Estimated by a model fitted to DFT

Compound & Method & Remark & Ideal work of separation [J/m2] \\
\hline
Y(0001) in contact with rutile-type SiO$_2$(110) & ML-estimated r2SCAN+rVV10 & this method failed a lab check: a work of adhesion's change between two substrates & 2.08 \\
Fd-3m Gd2Sn2O7(110) on F-43m AlP(110) & ML-estimated r2SCAN+rVV10 & - & 1.3 \\
TbTe(100) with a CaTi$_2$O$_4$(001) overlayer & ML-estimated r2SCAN+rVV10 & - & 1.06 \\
NiSi$_3$P$_4$(100) with a CaWO$_4$(001) overlayer & ML-estimated r2SCAN+rVV10 & - & 0.41 \\